Estimated by a model fitted to DFT

Task: estimate the ML-estimated r2SCAN+rVV10 result for a pyrite copper disulfide (100)/rhombohedral cuprous ferrite (01-12) junction (remark: this method failed a lab check: work of separation).
Answer: work of separation 0.7 J/m²